Surrogate-model predictions

estimated r²SCAN+rVV10 gives TaN(10-10) (P-6m2) on an orthorhombic ZrSi<sub>2</sub>(021) substrate a separation work of 1.34 J/m2.

estimated r²SCAN+rVV10 gives hexagonal MoSe<sub>2</sub>(0001) on a tetragonal LaSF(001) substrate a separation work of 0.29 J/m2.

estimated r²SCAN+rVV10 gives cubic ZrC(100) on a tetragonal TiAl(001) substrate a separation work of 3.41 J/m2.

estimated r²SCAN+rVV10 gives cubic MgPd(110) on an orthorhombic Si<sub>2</sub>N<sub>2</sub>O(010) substrate (remark: this method failed a lab check: work of separation) a separation work of 2.19 J/m2.

estimated r²SCAN+rVV10 predicts that a Na(110)/NiSi(111) stack (remark: this method has passed no lab check, and failed one on pairs that react) has an ideal work of separation (W<sub>sep</sub>) of 1.46 J/m2.

estimated r²SCAN+rVV10 gives tetragonal PdHg(101) on a hexagonal CdBr<sub>2</sub>(0001) substrate (remark: this method failed a lab check: work of separation) a separation work of 0.35 J/m2.

estimated r²SCAN+rVV10 predicts that I4/mmm WSi2(001) on Pm-3n Cr3Si(111) has a separation work of 4.99 J/m2.

estimated r²SCAN+rVV10 gives orthorhombic Cu<sub>2</sub>SnTe<sub>3</sub>(121) on a cubic PbSe(111) substrate (remark: this method failed a lab check: work of separation) a separation work of 0.57 J/m2.

estimated r²SCAN+rVV10 gives orthorhombic ScAlN<sub>2</sub>(010) [wurtzite (10-10)] on a cubic CsBr(110) substrate a separation work of 0.6 J/m2.

estimated r²SCAN+rVV10 gives R-3c TeO3(01-12) on Cmce KO(111) a separation work of 1.46 J/m2.

estimated r²SCAN+rVV10 predicts that orthorhombic Cr<sub>3</sub>C(011) on a cubic Na(100) substrate has a separation work of 1.57 J/m2.

estimated r²SCAN+rVV10 gives cubic PdCu<sub>3</sub>(110) on a hexagonal VP(10-10) substrate a separation work of 2.67 J/m2.

estimated r²SCAN+rVV10 predicts that orthorhombic Cr<sub>3</sub>C<sub>2</sub>(100) on an orthorhombic Ca<sub>3</sub>Ti<sub>2</sub>O<sub>7</sub>(100) substrate (remark: this method failed a lab check: work of separation) has a separation work of 1.5 J/m2.

estimated r²SCAN+rVV10 gives a Pt<sub>3</sub>Sn(111)/BeAl<sub>2</sub>O<sub>4</sub>(101) stack (remark: this method failed a lab check: a work of adhesion's change between two substrates) an ideal work of separation (W<sub>sep</sub>) of 1.31 J/m2.

estimated r²SCAN+rVV10 gives rhombohedral HgIn(10-14) on a monoclinic CoGe(001) substrate a separation work of 2.41 J/m2.

estimated r²SCAN+rVV10 gives cubic Ta(110) on a trigonal Ac<sub>2</sub>O<sub>3</sub>(0001) substrate (remark: this method failed a lab check: work of separation) a separation work of 1.75 J/m2.

estimated r²SCAN+rVV10 predicts that I4/mmm TiGa3(112) on Fm-3m Pb(111) has a separation work of 1.37 J/m2.

estimated r²SCAN+rVV10 gives I4/mcm Mo5Si3(110) on I4/mcm Nb5Si3(110) a separation work of 5.64 J/m2.

estimated r²SCAN+rVV10 predicts that orthorhombic PtSi(011) on a tetragonal V<sub>3</sub>S(110) substrate has a separation work of 2.86 J/m2.

estimated r²SCAN+rVV10 predicts that cubic Pt(111) on a hexagonal Pd<sub>2</sub>Si(11-21) substrate has a separation work of 3.87 J/m2.

estimated r²SCAN+rVV10 predicts that tetragonal NbIr(100) on a cubic Cu<sub>3</sub>Au(100) substrate has a separation work of 3.94 J/m2.

estimated r²SCAN+rVV10 gives cubic TaN(100) on an orthorhombic WP<sub>2</sub>(010) substrate a separation work of 1.91 J/m2.

estimated r²SCAN+rVV10 predicts that Pb(001) on ZrO2(110) (polar orthorhombic hafnia structure) (remark: this method failed a lab check: a work of adhesion's change between two substrates) has an ideal work of separation (W<sub>sep</sub>) of 0.59 J/m2.

estimated r²SCAN+rVV10 gives hexagonal ZrNi<sub>3</sub>(10-11) on an orthorhombic TiGe<sub>2</sub>(111) substrate a separation work of 3.73 J/m2.

estimated r²SCAN+rVV10 predicts that cubic HoTe(100) on a trigonal SrMg<sub>2</sub>As<sub>2</sub>(10-11) substrate (remark: this method failed a lab check: work of separation) has a separation work of 0.76 J/m2.

estimated r²SCAN+rVV10 predicts that trigonal Ag<sub>2</sub>F(01-11) on a tetragonal AuI(001) substrate (remark: this method failed a lab check: work of separation) has a separation work of 0.42 J/m2.

estimated r²SCAN+rVV10 gives Pnma SnSe(100) on Pbca ZnSb(001) a separation work of 0.29 J/m2.

estimated r²SCAN+rVV10 gives hexagonal CdS(10-10) on a rhombohedral SmSI(0001) substrate a separation work of 0.23 J/m2.

estimated r²SCAN+rVV10 gives hexagonal Ru(10-11) on a cubic ZrO<sub>2</sub>(111) substrate (remark: this method failed a lab check: work of separation) a separation work of 1.53 J/m2.

estimated r²SCAN+rVV10 predicts that hexagonal Ti(10-10) on a cubic ScPt<sub>3</sub>(111) substrate has a separation work of 5.16 J/m2.

estimated r²SCAN+rVV10 gives Pm-3m PdCu3(100) on C2/m As2Te3(201) (remark: this method failed a lab check: work of separation) a separation work of 1.54 J/m2.

estimated r²SCAN+rVV10 predicts that P21/c SrNb2O6(010) on F-43m AlP(110) has a separation work of 0.86 J/m2.